Output of a DFT surrogate (not calculations):

- tetragonal ordered Sr$_{0.5}$Ca$_{1.5}$MnO$_4$ in P4mm, tetragonal: ML-HSE06 optical birefringence 0.050
- K5Mn2AlCl12 in P-1: ML-HSE06, on the structure from r²SCAN+U, of the electrons alone, at long wavelengths optical birefringence 0.009
- trigonal IrSrTeO$_6$ in P312, trigonal: ML-HSE06 optical birefringence 0.424
- K2AgSn2Hg2F11 in P32: ML-HSE06 optical birefringence 0.054
- Ca2La6Y3In3Te17 in Immm: ML-r²SCAN and r²SCAN+rVV10 optical birefringence 0.104
- triclinic Rb$_4$SiSb$_4$Mo$_3$O$_{20}$ in P1, triclinic: ML-HSE06 optical birefringence 0.158
- Sr(BF4)2 in C2/m: ML-HSE06 optical birefringence 0.020
- hexagonal Nd$_3$WO$_9$Ga in P6$_3$, hexagonal: ML-HSE06 optical birefringence 0.023
- tetragonal FeAlRbKCl$_8$ in P-4, tetragonal: ML-HSE06 optical birefringence 0.013
- rhombohedral WTa$_2$Cu$_4$O$_{12}$ in R-3, rhombohedral: ML-r²SCAN, of the electrons alone, at long wavelengths optical birefringence 0.053
- monoclinic Al$_2$Ti$_3$Li$_2$O$_{10}$ in C2/m, monoclinic: ML-HSE06 optical birefringence 0.184
- Ni3Ge2F11 in Fmmm: ML-r²SCAN+U and HSE06 optical birefringence 0.067
- trigonal ThCs$_2$Cl$_6$ in P-3m1, trigonal: ML-r²SCAN and r²SCAN+rVV10 optical birefringence 0.022
- MnB4O7 in Cmcm: ML-r²SCAN+U and HSE06 optical birefringence 0.027
- trigonal ThRb$_2$Cl$_6$ in P-3m1, trigonal: ML-r²SCAN and r²SCAN+rVV10 optical birefringence 0.024
- tetragonal SnCd$_2$Se$_4$ in P-42m, tetragonal: ML-HSE06 optical birefringence 0.036
- monoclinic Cu$_2$CaF$_6$ in C2/c, monoclinic: ML-HSE06 optical birefringence 0.054
- monoclinic V$_3$ScO$_9$ in C2/c, monoclinic: ML-r2SCAN optical birefringence 0.062
- CsCu3O2 in P-3m1: ML-HSE06 optical birefringence 0.417
- bixbyite-type Pr$_2$O$_3$: ML-HSE06 optical birefringence 0.000
- K6MnO4 in P63mc: ML-r²SCAN+U and HSE06 optical birefringence 0.010
- Si(PO4)(OH) in C2/c: ML-r2SCAN optical birefringence 0.034
- BaGeOF2 in P4/m: ML-r²SCAN and r²SCAN+rVV10 optical birefringence 0.101
- rhombohedral AgCuSb$_2$Te$_{12}$P$_4$ in R-3, rhombohedral: ML-HSE06 optical birefringence 0.856